Surrogate-model predictions for real and hypothetical materials.

Crystal & Symmetry & Functional & max. phononic bandgap width [1/cm] \\
\hline
Ra6N2Te3 & R-3c & ML-r²SCAN+rVV10 & 66 \\
Mn$_{2}$SnI$_{5}$Br & P-3, #147 & ML-r²SCAN+rVV10 & 6 \\
V$_{2}$CrRu & P4/nmm, #129 & ML-r²SCAN & 2 \\
Al$_{5}$Sn & R32, #155 & ML-r²SCAN & 14 \\
LiS2O7 & P-1 & ML-r²SCAN & 172 \\
Mg$_{2}$ZrBe$_{9}$P$_{14}$ & Pc, #7 & ML-r²SCAN+rVV10 & 21 \\
SrCaNi$_{8}$O$_{10}$ & Pm, #6 & ML-r²SCAN+U & 5 \\
BaSrZnSbP & Cmc2$_{1}$, #36 & ML-r²SCAN+rVV10 & 35 \\